Machine-learning estimates, not calculations

compound  space group  case  functional  remark  result
cubic BN  -  Cu substituting for B directly beside substitutional Si on the B site  ML-predicted HSE06  shallow levels aren't counted  energy of the +1/0 transition above the valence band top 0.6 eV
zinc-blende BAs  -  Ta_B-Cu_i complex  ML-estimated HSE06  shallow levels aren't counted  position of the 0/-1 level above the VBM 1.82 eV
2H-WSe2  P63/mmc  first-neighbour pair formed by substitutional Hf on the W site and the O_Se substitutional defect  ML-HSE06  shallow levels aren't counted  transition level above valence band (-1/-2) 0.64 eV
polar orthorhombic HfO2  -  In substituting for Hf paired with Zr at a Hf site  ML-estimated HSE06  shallow levels aren't counted  energy of the 0/-1 transition above the valence band top 0.61 eV
4H-SiC  -  complex of Zr at a Si site and the Si vacancy  ML-HSE06  shallow levels aren't counted  ε(0/-1) − E_V 1.06 eV
Hf0.5Zr0.5O2 in hafnia's polar orthorhombic form, with Hf and Zr in alternate (001) planes  -  complex of substitutional K on the Zr sublattice and P replacing an O atom  estimated HSE06  shallow levels aren't counted  transition level above valence band (+2/0) 2.65 eV
crystalline InGaZnO4, with Ga and Zn ordered in rows  -  Nb_Zn-V_Zn pair  ML-estimated HSE06  shallow levels aren't counted  transition level above valence band (+2/+1) 0.32 eV
α-quartz SiO2  P3221  complex of substitutional Ba on the Si site and the S_O substitutional defect at nearest-neighbour separation  estimated HSE06  shallow levels aren't counted  E(+1/0) − E_VBM 2.76 eV
β-Ga2O3  -  C_Ga-Be_i pair  ML-predicted HSE06  shallow levels aren't counted  E(+3/+1) − E_VBM 3.22 eV
monoclinic ZrO2  P21/c  Mg substituting for Zr next to Zn at a Zr site  surrogate HSE06  shallow levels aren't counted  ε(0/-1) − E_V 1.15 eV
bixbyite In2O3  -  Fe on In's site next to interstitial C  ML-HSE06  shallow levels aren't counted  position of the +3/+1 level above the VBM 2.14 eV
α-Al2O3  R-3c  nearest-neighbor pair of an extra, interstitial chromium atom and substitutional fluorine on the oxygen sublattice  estimated HSE06  shallow levels aren't counted  (+3/+2) level measured from the valence band maximum 3.05 eV
β-Si3N4  P63/m  C in place of one Si atom paired with substitutional Mg on the Si sublattice  ML-predicted HSE06  shallow levels aren't counted  ε(-1/-2) above the valence band maximum 1.99 eV
diamond cubic Si  Fd-3m  one Pd atom in place of a host Si atom immediately neighbouring the Au-on-Si substitution  ML-HSE06  shallow levels aren't counted  transition level above valence band (0/-1) 0.6 eV
anatase TiO2  -  extra Na atom between lattice sites paired with Y substituting for Ti at nearest-neighbour distance  ML-estimated HSE06  shallow levels aren't counted  position of the +2/+1 level above the VBM 0.85 eV
wurtzite GaN  -  nearest-neighbour pair of one Ba atom in place of a host Ga atom and the S-on-N substitution  estimated HSE06  shallow levels aren't counted  transition level above valence band (+2/+1) 0.28 eV
wurtzite AlN  -  V_N-K_i complex  ML-HSE06  shallow levels aren't counted  transition level above valence band (-1/-2) 5.56 eV
zinc-blende GaAs  -  Se on As's site next to interstitial Cu  surrogate HSE06  shallow levels aren't counted  (+2/0) level measured from the valence band maximum 0.91 eV
2H-MoS2  P63/mmc  Y in place of one Mo atom beside W on the Mo site  surrogate HSE06  shallow levels aren't counted  transition level for -1/-2 relative to the VBM 0.66 eV
MgO  Fm-3m  Ga at a site normally held by Mg as a nearest neighbour of one In atom in place of a host Mg atom  surrogate HSE06  shallow levels aren't counted  transition level above valence band (+2/0) 5.19 eV
rhombohedral LaAlO3  -  first-neighbour pair formed by Ca substituting for La and an extra Fe atom between lattice sites  ML-estimated HSE06  shallow levels aren't counted  +3/+2 level, VBM-referenced 0.68 eV
rutile SnO2  -  Ni on Sn's site next to a vacancy of Sn  ML-predicted HSE06  shallow levels aren't counted  0/-1 charge-state transition energy above the VBM 1.44 eV
fluorite CeO2  -  interstitial Cr atom and a single O vacancy side by side  ML-HSE06  shallow levels aren't counted  (+6/+5) level measured from the valence band maximum 1.13 eV
CaF2  Fm-3m  1NN complex of Te on the F sublattice with a single As atom replacing F  estimated HSE06  shallow levels aren't counted  position of the +7/+5 level above the VBM 1.12 eV